Estimated by a model fitted to DFT

formula & space group & system & functional & result \\
\hline
polar orthorhombic HfO2 & - & Ti_int carrying total charge 0 & estimated r2SCAN & activation energy for migration 2.21 eV \\
NiSi2 & - & O_Ni-V_Ni pair, fluorite-type & ML-predicted r2SCAN & kinetic barrier to long-range diffusion 3.02 eV \\
zinc-blende GaP & - & Ca_i [+2] & ML-estimated HSE06 & diffusion barrier 1.46 eV \\
CdTe & - & Pt interstitial [+1], zinc-blende & ML-estimated HSE06 & migration enthalpy 0.42 eV \\
Ga2O3 & C2/m & Re_Ga–V_Ga pair, q = -4, β-phase & ML-predicted HSE06 & migration enthalpy 2.52 eV \\
Y3Al5O12 & Ia-3d & S in interstitial configuration carrying total charge 0, garnet & ML-predicted r2SCAN & migration energy 0.86 eV \\
MoS2 & P63/mmc & chlorine migration by the interstitial mechanism, bulk 2H, charge +1 & ML-r2SCAN & hopping barrier for long-range diffusion 0.74 eV \\
Al2O3 & C2/m & W_Al–V_Al complex carrying total charge 0, θ-phase & ML-estimated r2SCAN & hopping barrier for long-range diffusion 3.05 eV \\
CoSi2 & - & As_Si-V_Si pair, fluorite-type & estimated r2SCAN & migration energy 1.95 eV \\
hcp Co & - & substitutional K on the Co sublattice diffusing with a Co vacancy & estimated r2SCAN & migration barrier 1.54 eV \\
Pt & - & Zn_Pt bound to a nearest-neighbour Pt vacancy, fcc & ML-predicted r2SCAN & rate-limiting migration barrier 1.29 eV \\
SnO2 & P42/mnm & migration of interstitial W, rutile, charge +2 & ML-predicted r2SCAN & long-range migration barrier 1.38 eV \\
anatase TiO2 & - & Ca(Ti) diffusing via V(Ti) with charge -6 & estimated r2SCAN & migration energy 2.16 eV \\
Si2N2O & - & interstitial In with charge +3, orthorhombic & ML-estimated r2SCAN & long-range migration barrier 0.96 eV \\
ZnTe & F-43m & P interstitial, q = 0, zinc-blende & ML-estimated HSE06 & migration energy 0.63 eV \\
rhombohedral LaAlO3 & - & H_i^-1 & ML-predicted r2SCAN & migration barrier 0.93 eV \\